Learned estimates of DFT results for known or invented materials:

Calculations on Al3Ga2Ge15Pt10 in R-3m with ML-r2SCAN meta-GGA yield a formation energy of -0.42 eV/atom.
With ML-HSE06 hybrid DFT, we obtain for Y2ZnS4 in Fd-3m an ε∞ of 5.44.
With ML-r²SCAN+rVV10, we obtain for the (100) surface of SrAg2SiS4 in I222 (from the bulk band edges) an IP of 4.85 eV.
With ML-r²SCAN+rVV10, we obtain for the (100) surface of LiIrO2 in Pbcn an IP of 2.62 eV.
With ML-r2SCAN meta-GGA, we obtain for a neutral N vacancy in NaCa5Sn5N2 in Pmmn (N-rich) a defect formation energy of 1.62 eV.
Calculations on the 1L-WSe2/VS2 interface with ML-r²SCAN+rVV10 with HSE06 band edges (remark: this method failed a lab check) yield a ΦBn of 1.75 eV.
Calculations on a-Sr0.6Ca0.4O on top of Si3Ge with ML-r²SCAN with hybrid band edges (remark: a learned potential made the glass; this method failed a lab check) yield a conduction band offset (Sr0.6Ca0.4O1 relative to Si3Ge) of 1.14 eV.
Calculations on melt-quenched amorphous 75.3HfO2–17.6Ta2O5–7.1TeO2 (mol%) with ML-r²SCAN+rVV10 (remark: a learned potential made the glass) yield an E_form of -3.36 eV/atom.
With ML-r²SCAN+rVV10, we obtain for Pd2Rh5 in C2/c a G of 103 GPa.
With ML-HSE06 hybrid DFT, we obtain for CaSb2O6 (calcium metaantimonate) in Fm-3m an estimated band gap Eg of 2.90 eV.
With ML-r²SCAN+rVV10 with HSE06 band edges, we obtain for the ScAlN2(010) [Pmc2_1] [wurtzite (10-10)]/ZnAl2S4(100) [Fd-3m] interface a valence band step from ZnAl2S4 to ScAlN2 of 0.38 eV.
With ML-r²SCAN+rVV10 with HSE06 band edges, we obtain for Ta replacing Mn in MnS2 (manganese disulfide) in R3m (remark: further charges may be stable) an E(1−/0) - E_VBM of 0.69 eV.
With ML-r²SCAN+rVV10, we obtain for KMnBr6 in F-43m an estimated band gap Eg of 0.00 eV.
With ML-r2SCAN meta-GGA, we obtain for Au4Be3 in P4/mmm an orientation-averaged linear expansion coefficient α(300 K) of 14.8 10⁻⁶/K.
With ML-r2SCAN meta-GGA, we obtain for Li6Ca9Pu3P4O28 in P-1 an effective hole mass of 21.2 m_0.
With an ML model of a learned potential, we obtain for amorphous Si14Te86 a specific mass of 5.19 g cm⁻³.